These calculated values have been blurred a little, so none is exact.

In the case of La on Hf's site next to Mg on Hf's site in monoclinic HfO2 (P21/c) (remark: the host may rearrange around La_Hf–Mg_Hf(0); the host may rearrange around La_Hf–Mg_Hf(-1)), the (−/0) thermodynamic transition level above the valence band edge from approximate r2SCAN is 0.5 eV.
The table lists the approximate r2SCAN GB segregation energy at the energetically preferred site for P in Ru at 600 K as about -1.8 eV.
Density functional theory with approximate HSE06 + SOC puts the valence-band edge of Al₀.₁₂₅Ga₀.₈₇₅As₀.₅₆₂₅P₀.₄₃₇₅ above that of In₀.₃₇₅Ga₀.₆₂₅As₀.₁₂₅P₀.₈₇₅ for the Al₀.₁₂₅Ga₀.₈₇₅As₀.₅₆₂₅P₀.₄₃₇₅/In₀.₃₇₅Ga₀.₆₂₅As₀.₁₂₅P₀.₈₇₅ heterojunction, (001) orientation, at the in-plane lattice constant of GaAs at 0.1 eV.
For O migration by the vacancy mechanism in AlN (P63mc, wurtzite, on N's site, paired with a vacancy of N, charge +2) (remark: The guest and the vacancy have formal charges of one sign, so they may repel, and be kept together only by the definition), the migration energy barrier E_m parallel to the (0 0 1) plane at the approximate HSE06 level of theory is 4.39 eV.
Going by approximate HSE06, the metastable (−/0) thermodynamic transition level below the conduction band edge for the F(O)–Ga(Al) complex in theta-aluminum oxide should be about 2.21 eV.
The predicted energy of segregation per defect for a Σ13(134) grain boundary in Ir with C at interstitial site 3, F at the roomy substitutional site and N at the tight substitutional site, using approximate r2SCAN, is about -1.18 eV.
With approximate r²SCAN (VASP, relaxed), the E_seg relative to the bulk for the Ga-for-Ge substitution at plane 3, site 3 (2 Ge + 2 Si coordination) in a-Ti₀.₅₀(Si,Ge)0.50-on-Si₀.₅Ge₀.₅ contact sample 10 is about -0.14 eV.
Density functional theory with approximate r2SCAN puts the metastable (2−/−) thermodynamic transition level above the valence band edge for the Al(Si)–Kᵢ complex in α-quartz silicon dioxide (remark: the host may rearrange around Al_Si–K_i(-2); some electrons of Al_Si–K_i(-2) may be the host's own) at about 5.19 eV.
Our approximate r2SCAN estimate of the barrier to long-range migration in three dimensions for migration of the Ru(Ag)–V(Ag) pair in Ag (elemental silver) (Fm3̄m, fcc) is 0.89 eV.
In this work, the n-SBH change for sample 2 of the a-Ti₀.₃₃(Si,Ge)0.67/Si₀.₅Ge₀.₅ contact stack with Ga in place of Ge in the film (site 5, coordination shell of 5 Ti, 1 Ge and 1 Si) at the approximate r²SCAN (Ansatz, unrelaxed) level is 0.08 eV.
